Machine-learning estimates, not calculations

ML-estimated r²SCAN+rVV10 gives P6422 TaSi2(10-10) on P63/mmc Tm(0001) a work of separation (WoS) of 3.63 J m⁻². ML-estimated r²SCAN+rVV10 predicts that the tantalum(100) (Im-3m)/sodium(100) (Im-3m) interface has a work of separation (WoS) of 1.06 J m⁻². ML-estimated r²SCAN+rVV10 gives the yttrium phosphate (100) (I41/amd)/CaZn2As2(0001) (P-3m1) interface a work of separation (WoS) of 0.6 J m⁻². ML-estimated r²SCAN+rVV10 gives the SrNbO3(010) (Pnma)/iron platinum (001) (P4/mmm) interface a work of separation (WoS) of 3.03 J m⁻². ML-estimated r²SCAN+rVV10 gives the V2B3(010) (Cmcm)/YGa2(10-11) (P6/mmm) interface a work of separation (WoS) of 3.14 J m⁻². ML-estimated r²SCAN+rVV10 gives the yttrium orthoferrite (001) (Pnma)/lanthanum hafnate (110) (Fd-3m) interface a work of separation (WoS) of 1.26 J m⁻². ML-estimated r²SCAN+rVV10 predicts that the Nb2Se3(10-1) (P21/m)/RuGe(110) (P213) interface (remark: this method failed a lab check: work of separation) has a work of separation (WoS) of 0.78 J m⁻². ML-estimated r²SCAN+rVV10 predicts that Pm-3m YZn(100) on I-42d CaGeN2(100) (remark: this method failed a lab check: work of separation) has a work of separation (WoS) of 3.45 J m⁻². ML-estimated r²SCAN+rVV10 gives the silver oxide (110) (Pn-3m)/cadmium sulfide (110) (F-43m) interface a work of separation (WoS) of 1.09 J m⁻². ML-estimated r²SCAN+rVV10 predicts that the tungsten(110) (Im-3m)/thallium indium disulfide (0001) (P63/mmc) interface (remark: this method failed a lab check: work of separation) has a work of separation (WoS) of 0.76 J m⁻². ML-estimated r²SCAN+rVV10 predicts that Pm-3m TiIr3(111) on R-3 La4Ti3O12(01-12) (remark: this method failed a lab check: work of separation) has a work of separation (WoS) of 1.81 J m⁻². ML-estimated r²SCAN+rVV10 predicts that Imm2 Cu2SnTe3(010) on P4/mmm FePt(100) has a work of separation (WoS) of 2.17 J m⁻². ML-estimated r²SCAN+rVV10 predicts that the lanthanum monosulfide (100) (Fm-3m)/bismuth oxide (010) (P21/c) interface (remark: this method failed a lab check: work of separation) has a work of separation (WoS) of 0.84 J m⁻². ML-estimated r²SCAN+rVV10 gives the vanadium monoboride (010) (Cmcm)/magnesium diboride (10-10) (P6/mmm) interface a work of separation (WoS) of 7.48 J m⁻². ML-estimated r²SCAN+rVV10 predicts that the Cu3Al(100) (Pmmn)/thorium(100) (Fm-3m) interface has a work of separation (WoS) of 2.71 J m⁻². ML-estimated r²SCAN+rVV10 gives the LaNi2(111) (Fd-3m)/cadmium telluride (111)B (F-43m) interface (remark: this method failed a lab check: work of separation) a work of separation (WoS) of 1.99 J m⁻². ML-estimated r²SCAN+rVV10 predicts that the TbZn(100) (Pm-3m)/beryllium telluride (100) (F-43m) interface (remark: this method failed a lab check: work of separation) has a work of separation (WoS) of 2.06 J m⁻². ML-estimated r²SCAN+rVV10 gives the BaAg5(11-21) (P6/mmm)/rhenium(10-11) (P63/mmc) interface a work of separation (WoS) of 2.74 J m⁻². ML-estimated r²SCAN+rVV10 gives Pm-3m ScPt3(100) on Im-3m W(100) a work of separation (WoS) of 5.18 J m⁻². ML-estimated r²SCAN+rVV10 gives the silver(100) (Fm-3m)/CaZn2P2(0001) (P-3m1) interface (remark: this method failed a lab check: work of separation) a work of separation (WoS) of 1.25 J m⁻². ML-estimated r²SCAN+rVV10 gives Fm-3m K2S(111) on Pm-3m KHgF3(100) a work of separation (WoS) of 1.5 J m⁻². ML-estimated r²SCAN+rVV10 gives the vanadium(111) (Im-3m)/boron(01-12) (R-3m) interface (remark: this method failed a lab check: work of separation) a work of separation (WoS) of 5.54 J m⁻². ML-estimated r²SCAN+rVV10 gives R-3m As(0001) on I4/mmm MoSi2(001) a work of separation (WoS) of 0.97 J m⁻². ML-estimated r²SCAN+rVV10 gives the molybdenum(100) (Im-3m)/SrZrN2(10-14) (R-3m) interface (remark: this method failed a lab check: work of separation) a work of separation (WoS) of 2.14 J m⁻². ML-estimated r²SCAN+rVV10 predicts that the Pt6Si5(001) (P21/m)/silver(100) (Fm-3m) interface has a work of separation (WoS) of 2.35 J m⁻². ML-estimated r²SCAN+rVV10 predicts that Y(0001) on W2C(101) (ζ-Fe2N structure) (remark: this method has passed no lab check, and failed one on pairs that react) has an interfacial cleavage energy of 3.81 J m⁻². ML-estimated r²SCAN+rVV10 predicts that the KLaTe2(0001) (R-3m)/germanium telluride (111) (Fm-3m) interface has a work of separation (WoS) of 0.35 J m⁻². ML-estimated r²SCAN+rVV10 predicts that the samarium(0001) (P63/mmc)/Pt6Si5(001) (P21/m) interface has a work of separation (WoS) of 3.81 J m⁻². ML-estimated r²SCAN+rVV10 gives the magnesium oxide (100) (Fm-3m)/iron(II) fluoride (001) (P42/mnm) interface a work of separation (WoS) of 1.25 J m⁻². ML-estimated r²SCAN+rVV10 gives the iron(110) (Im-3m)/FeAl3Si2(001) (Pbcn) interface a work of separation (WoS) of 3.72 J m⁻². ML-estimated r²SCAN+rVV10 gives the platinum tetrafluoride (010) (Fdd2)/thulium oxyiodide (001) (P4/nmm) interface a work of separation (WoS) of 0.21 J m⁻². ML-estimated r²SCAN+rVV10 gives the zirconium nitride (100) (Fm-3m)/Y6WO12(01-12) (R-3) interface (remark: this method failed a lab check: work of separation) a work of separation (WoS) of 1.48 J m⁻².